According to ML-r2SCAN, the SeSn(20$\bar{2}$1) surface in P6$_{3}$/mmc has a WF of 4.26 eV.

At the ML-r2SCAN level, the (10-1) surface of CeMn2Cr2PN3 in P2_1/m shows a WF of 3.36 eV.

At the ML-r2SCAN level, the (10-11) surface of Sc4In7Sn in P63/mmc shows a WF of 4.01 eV.

According to ML-r2SCAN, the Ba$_{3}$Mg$_{2}$Zn$_{4}$(20$\bar{1}$) surface in C2/m has a WF of 2.46 eV.

According to ML-r2SCAN, the YPd$_{2}$Ga(111) surface in Pnma has a WF of 3.67 eV.

According to ML-r2SCAN, the La$_{4}$Th$_{6}$Ti$_{3}$Ge$_{11}$(01$\bar{1}$5) surface in P$\bar{3}$m1 has a WF of 3.37 eV.

According to ML-r2SCAN, the Ca$_{3}$Cu$_{26}$(10$\bar{1}$2) surface in P$\bar{3}$m1 has a WF of 3.86 eV.

At the ML-r2SCAN level, the Sc$_{5}$Hf$_{2}$Ta$_{3}$Os$_{10}$(100) surface in Immm shows a WF of 4.46 eV.